Estimated by a model fitted to DFT

h-boron nitride, boron–lanthanum complex (B$_\text{N}$–La$_\text{B}$) | surrogate DFT-HSE06 (remark: shallow levels aren't counted) | transition level below conduction band (+3/+2) 4.93 eV